{"formula": "Ba3SrSb2O9", "sg": "C222", "xc": "ML-HSE", "electronic part of the relative permittivity (ε_el)": 3.48}
{"formula": "PtS2", "sg": "P-3m1", "case": "substitutional N impurity at the S site (N_S)", "xc": "ML-DD-RSH-CAM", "remark": "further charges may be stable", "transition level ε(1+/0) measured from the VBM [eV]": 0.01}
{"formula": "Ti2TlInN8", "sg": "P-3m1", "xc": "ML-r2SCAN+U and HSE06", "static dielectric constant κ": 22.1}
{"formula": "FrRbN8", "sg": "C2/m", "xc": "ML-r²SCAN", "hole effective mass m_h* [m₀]": 8.2}
{"formula": "Dy2Mo3O12", "sg": "P-42_1m", "xc": "ML-r²SCAN", "m_e* [m₀]": 1.92}
{"formula": "CuMg2AlSe4", "sg": "Pmn2_1", "xc": "ML-HSE", "electronic part of the relative permittivity (ε_el)": 5.02}
{"formula": "ZrSeO4·5H2O", "sg": "P-1", "xc": "ML-HSE", "estimated band gap [eV]": 6.16}
{"formula": "non-crystalline As32Te39Se29", "xc": "ML-r2SCAN+rVV10", "remark": "a learned potential made the glass", "formation energy per atom [eV per atom]": 0.06}
{"formula": "Zr4Ge3Si", "sg": "P2_1/m", "xc": "ML-r²SCAN", "electrical resistivity at 300 K [μΩ·cm]": 26.6}
{"formula": "junction between PbSn0.75Zr0.25O3 and Pb0.5Ba0.5SnO3 grown on YInO3(001)", "xc": "an ML model of a dielectric-dependent hybrid + SOC", "remark": "this method failed a lab check", "valence band discontinuity ΔE_v (positive if higher in PbZr0.25Sn0.75O3) [eV]": 0.53}
{"formula": "Zr3GeO8", "sg": "I-42m", "case": "(102) face", "xc": "ML-r²SCAN", "surface energy [J/m²]": 1.60}
{"formula": "I41md MoP(001) on Fm-3m TaC(100)", "xc": "ML-r2SCAN+rVV10", "remark": "this method failed a lab check", "work per unit area to separate the interface into two free surfaces [J/m²]": 3.82}